{"compound": "NaSn2SbCl8", "space_group": "P2/m, No. 10", "method": "ML-r2SCAN+rVV10", "effective mass of holes [mₑ]": 0.98}
{"compound": "Li4Al2Ti5Nb4O25", "space_group": "P1, No. 1", "method": "ML-r²SCAN", "effective mass of holes [mₑ]": 6.2}
{"compound": "CdGe4Te5", "space_group": "I4, No. 79", "method": "ML-r2SCAN+rVV10", "effective mass of holes [mₑ]": 0.170}
{"compound": "Be3AsH9N2", "space_group": "Pnma", "method": "ML-r2SCAN+rVV10", "effective mass of holes [mₑ]": 1.86}
{"compound": "DyNb7O19", "space_group": "P-6c2", "method": "ML-r²SCAN", "effective mass of holes [mₑ]": 6.2}
{"compound": "ordered Mg1.5Cd0.5SiP4", "space_group": "I-4, No. 82", "method": "ML-r²SCAN", "effective mass of holes [mₑ]": 1.14}
{"compound": "ordered Cd0.5Zn0.5In2O4", "space_group": "R3m, No. 160", "method": "ML-r²SCAN", "effective mass of holes [mₑ]": 4.2}
{"compound": "C11H9FP2O2", "space_group": "P-1, No. 2", "method": "ML-r2SCAN+rVV10", "effective mass of holes [mₑ]": 8.1}
{"compound": "LiIn2AsS2", "space_group": "I-4m2", "method": "ML-r2SCAN+rVV10", "effective mass of holes [mₑ]": 0.66}
{"compound": "Y2BiScO6", "space_group": "Cc", "method": "ML-r²SCAN", "effective mass of holes [mₑ]": 3.5}
{"compound": "Mn8CdIn6Cl24", "space_group": "C2/m, No. 12", "method": "ML-r2SCAN+U", "effective mass of holes [mₑ]": 4.7}
{"compound": "Na6SrCo4C4O18", "space_group": "R-3, No. 148", "method": "ML-r2SCAN+rVV10, without spin-orbit coupling, averaged at 300 K, over all directions", "average hole effective mass [mₑ]": 11.6}
{"compound": "CaSe2O5", "space_group": "P-1, No. 2", "method": "ML-r²SCAN", "effective mass of holes [mₑ]": 4.4}
{"compound": "NaAuO2", "space_group": "Pmmm, No. 47", "method": "ML-r²SCAN", "effective mass of holes [mₑ]": 1.73}
{"compound": "RaSc2ZnP6O21", "space_group": "P-1, No. 2", "method": "ML-r²SCAN", "effective mass of holes [mₑ]": 12.1}
{"compound": "ordered Cs0.75Rb0.25ScCr2O8", "space_group": "P-3m1, No. 164", "method": "ML-r²SCAN", "effective mass of holes [mₑ]": 7.7}